Rough figures, taken from calculations and perturbed at random

According to approximate HSE06, the (Hf_In + W_In) complex in indium gallium zinc oxide (InGaZnO4) in P2/m, no. 10 (an ordered alloy) has an E_bind for neutral defects (isolated defects minus complex) of -0.55 eV.